Values estimated by a neural network (not calculations).

We ran ML-r2SCAN on Ti in the Cu matrix (T = 500 K) and found that its free energy of grain boundary segregation is -0.5 eV.
When Tl in the Mo matrix (T = 600 K) is calculated with ML-r2SCAN, the free energy of grain boundary segregation is -1.4 eV.
We ran ML-r2SCAN on Mn in Al at 750 K and found that its free energy of grain boundary segregation is -0.1 eV.
We ran ML-r2SCAN on Ir in the Al matrix (T = 650 K) and found that its free energy of grain boundary segregation is -0.6 eV.
We ran ML-r2SCAN on B in the Ti matrix (T = 700 K) and found that its free energy of grain boundary segregation is -0.4 eV.
When Sc dissolved in Co (hcp) at 750 K is calculated with ML-r2SCAN, the free energy of grain boundary segregation is -0.7 eV.
When Ir in the Mo matrix (T = 650 K) is calculated with ML-r2SCAN, the free energy of grain boundary segregation is -1.3 eV.
We ran ML-r2SCAN on Cr in the Cu matrix (T = 900 K) and found that its free energy of grain boundary segregation is -0.3 eV.
When In in the Al matrix (T = 400 K) is calculated with ML-r2SCAN, the free energy of grain boundary segregation is -0.5 eV.
When Cl in W at 850 K is calculated with ML-r2SCAN, the free energy of grain boundary segregation is -2.8 eV.
We ran ML-r2SCAN on Hf in the Al matrix (T = 600 K) and found that its free energy of grain boundary segregation is -0.3 eV.
We ran ML-r2SCAN on H in Ru at 750 K and found that its free energy of grain boundary segregation is -0.5 eV.
We ran ML-r2SCAN on Fe in Ir at 400 K and found that its free energy of grain boundary segregation is -0.2 eV.
When In in the Cu matrix (T = 900 K) is calculated with ML-r2SCAN, the free energy of grain boundary segregation is -0.5 eV.
When Ba in the Ag matrix (T = 550 K) is calculated with ML-r2SCAN, the free energy of grain boundary segregation is -1.4 eV.
When C in the Pt matrix (T = 800 K) is calculated with ML-r2SCAN, the free energy of grain boundary segregation is -0.3 eV.
When Pb in Ag at 600 K is calculated with ML-r2SCAN, the free energy of grain boundary segregation is -0.3 eV.
When Sn in the Cu matrix (T = 800 K) is calculated with ML-r2SCAN, the free energy of grain boundary segregation is -0.6 eV.
When Ca in Ti at 800 K is calculated with ML-r2SCAN, the free energy of grain boundary segregation is -0.3 eV.
We ran ML-r2SCAN on Tl in Ti at 450 K and found that its free energy of grain boundary segregation is -0.3 eV.
When Hg in the Al matrix (T = 400 K) is calculated with ML-r2SCAN, the free energy of grain boundary segregation is -0.5 eV.
When H in Ni at 750 K is calculated with ML-r2SCAN, the free energy of grain boundary segregation is -0.3 eV.
When Rh in the Cu matrix (T = 500 K) is calculated with ML-r2SCAN, the free energy of grain boundary segregation is -0.1 eV.
We ran ML-r2SCAN on Be dissolved in Co (hcp) at 700 K and found that its free energy of grain boundary segregation is -0.3 eV.